Surrogate-model predictions

Q: What does ML-HSE give for a defect pair of a Cd substitutional on Si and the F interstitial in alpha-quartz SiO2 (remark: shallow levels aren't counted)?
A: The triple acceptor level (−2/−3) above E_v is 4.21 eV.